Estimated by a model fitted to DFT

cubic AlP(111)A with a full-Heusler Co₂MnAl(111) overlayer by ML-r2SCAN+rVV10 (remark: this method failed a lab check: work of separation) -> work per unit area to separate the interface into two free surfaces 3.08 J m⁻²
Cmc21 Sr2Nb2O7(010) on Fm-3m K2PtCl6(110) by ML-r2SCAN+rVV10 -> work per unit area to separate the interface into two free surfaces 0.29 J m⁻²
cubic ZrRu(111) with a face-centered cubic Pd(111) overlayer by ML-r2SCAN+rVV10 -> work per unit area to separate the interface into two free surfaces 4.35 J m⁻²
trigonal Nd₂O₂S(0001) with a cubic ScPt(110) overlayer by ML-r2SCAN+rVV10 (remark: this method failed a lab check: work of separation) -> work per unit area to separate the interface into two free surfaces 1.46 J m⁻²
monoclinic TaAs₂(20-1) with a face-centered cubic Pt(100) overlayer by ML-r2SCAN+rVV10 -> work per unit area to separate the interface into two free surfaces 3.53 J m⁻²
orthorhombic In₄Te₃(010) with a rhombohedral Ca₂PI(10-14) overlayer by ML-r2SCAN+rVV10 -> work per unit area to separate the interface into two free surfaces 0.36 J m⁻²
rhombohedral ZnTiO₃(0001) with an orthorhombic Ca₃VN₃(010) overlayer by ML-r2SCAN+rVV10 -> work per unit area to separate the interface into two free surfaces 2.04 J m⁻²
Ta₂C(01−12)/Sr(001) interface by ML-r2SCAN+rVV10 (remark: this method has passed no lab check, and failed one on pairs that react) -> reversible work per unit area to separate the interface into two free surfaces 1.67 J m⁻²